Machine-learning estimates, not calculations

Calculations on tetragonal Mo3B2(100)/perovskite praseodymium scandate (001) with ML-estimated r²SCAN+rVV10 (remark: this method failed a lab check: work of separation) yield an ideal work of separation of 2.39 J m⁻².

Calculations on tetragonal Mn3Ga(001)/orthorhombic BaSiN2(010) with ML-estimated r²SCAN+rVV10 (remark: this method failed a lab check: work of separation) yield an ideal work of separation of 0.51 J m⁻².

With ML-estimated r²SCAN+rVV10, we obtain for tetragonal tin(101)/cubic yttrium dodecaboride (110) an ideal work of separation of 1.91 J m⁻².

With ML-estimated r²SCAN+rVV10, we obtain for cubic hafnium dodecaboride (100)/rhombohedral Sb2Te2Se(0001) (remark: this method failed a lab check: work of separation) an ideal work of separation of 0.53 J m⁻².

Calculations on perovskite gadolinium scandate (100)/perovskite calcium stannate (001) with ML-estimated r²SCAN+rVV10 yield an ideal work of separation of 3.04 J m⁻².

Calculations on hexagonal tungsten carbide (11-20)/fcc platinum(111) with ML-estimated r²SCAN+rVV10 yield an ideal work of separation of 5.34 J m⁻².

Calculations on hexagonal hafnium diboride (11-20)/tetragonal hafnium oxide (001) with ML-estimated r²SCAN+rVV10 (remark: this method failed a lab check: work of separation) yield an ideal work of separation of 2.31 J m⁻².

Calculations on Heusler Co2FeGa(111)/hexagonal Nb2AlC(0001) with ML-estimated r²SCAN+rVV10 yield an ideal work of separation of 5.23 J m⁻².

With ML-estimated r²SCAN+rVV10, we obtain for tetragonal V3B2(100)/1:2 ordered perovskite barium magnesium niobate (01-11) (remark: this method failed a lab check: work of separation) an ideal work of separation of 2.75 J m⁻².

With ML-estimated r²SCAN+rVV10, we obtain for β-ThCl4(001)/tetragonal bismuth oxybromide (001) an ideal work of separation of 0.27 J m⁻².

With ML-estimated r²SCAN+rVV10, we obtain for the cerium(111)–tugarinovite-type molybdenum dioxide (100) interface (remark: this method has passed no lab check, and failed one on pairs that react) an ideal work of separation of 2.93 J m⁻².

Calculations on P3121 IrGe4(10-11) on R-3m PtCoO2(0001) with ML-estimated r²SCAN+rVV10 yield an ideal work of separation of 4.39 J m⁻².

Calculations on cubic CoGa(110)/cubic zinc aluminate (110) with ML-estimated r²SCAN+rVV10 (remark: this method failed a lab check: work of separation) yield an ideal work of separation of 1.1 J m⁻².

Calculations on orthorhombic ruthenium diphosphide (010)/orthorhombic magnesium dititanate (001) with ML-estimated r²SCAN+rVV10 yield an ideal work of separation of 0.83 J m⁻².

Calculations on B2 HoRh(110)/tetragonal dicobalt boride (101) with ML-estimated r²SCAN+rVV10 yield an ideal work of separation of 3.78 J m⁻².

Calculations on orthorhombic Cu3Sn(001)/tetragonal cobalt distannide (110) with ML-estimated r²SCAN+rVV10 yield an ideal work of separation of 2.01 J m⁻².

With ML-estimated r²SCAN+rVV10, we obtain for CsCl-type thorium monotelluride (111)/hexagonal niobium diselenide (0001) an ideal work of separation of 2.25 J m⁻².

Calculations on Cmcm Fe3Al2Si4(001) on Pmn21 WTe2(001) with ML-estimated r²SCAN+rVV10 yield an ideal work of separation of 1.43 J m⁻².

Calculations on monoclinic Sb2AsS2(20-1)/orthorhombic CaNb2O4(010) with ML-estimated r²SCAN+rVV10 yield an ideal work of separation of 0.92 J m⁻².

Calculations on cubic iron(II,III) oxide (100)/rhombohedral LaCuO2(01-12) with ML-estimated r²SCAN+rVV10 (remark: this method failed a lab check: work of separation) yield an ideal work of separation of 1.44 J m⁻².

Calculations on P42/mnm IrO2(110) on Pnnm PtGe2(101) with ML-estimated r²SCAN+rVV10 yield an ideal work of separation of 2.16 J m⁻².

Calculations on β-Mo2N(101)/cubic LuRh2(110) with ML-estimated r²SCAN+rVV10 yield an ideal work of separation of 4.69 J m⁻².

With ML-estimated r²SCAN+rVV10, we obtain for cubic SrPd2(100)/bcc lithium(110) an ideal work of separation of 1.88 J m⁻².

With ML-estimated r²SCAN+rVV10, we obtain for Fm-3m ScS(100) on Pm-3m LaSn3(110) an ideal work of separation of 0.8 J m⁻².